Surrogate-model predictions

hexagonal BaAg5(0001) on cubic Fe(100) by estimated r²SCAN+rVV10 => work of separation (WoS) 2.07 J/m^2
tetragonal WSi2(001) on tetragonal AgYTe2(101) by estimated r²SCAN+rVV10 (remark: this method failed a lab check: work of separation) => work of separation (WoS) 1.18 J/m^2
hexagonal Pt2Ge(10-10) on orthorhombic Ag2O3(010) by estimated r²SCAN+rVV10 (remark: this method failed a lab check: work of separation) => work of separation (WoS) 3.44 J/m^2
Mo(110) on TiAl-ended Ti3AlC(111) (antiperovskite structure) by estimated r²SCAN+rVV10 (remark: this method has passed no lab check, and failed one on pairs that react) => interfacial cleavage energy 5.24 J/m^2
orthorhombic FeAl6(111) on tetragonal W5Si3(110) by estimated r²SCAN+rVV10 => work of separation (WoS) 3.58 J/m^2
cubic NbN(100) on tetragonal BiOBr(001) by estimated r²SCAN+rVV10 (remark: this method failed a lab check: work of separation) => work of separation (WoS) 0.58 J/m^2
orthorhombic Pd2B(101) on hexagonal Zr2InN(0001) by estimated r²SCAN+rVV10 => work of separation (WoS) 4.57 J/m^2
hexagonal BaAg5(11-21) on cubic DyH2(111) by estimated r²SCAN+rVV10 => work of separation (WoS) 1.41 J/m^2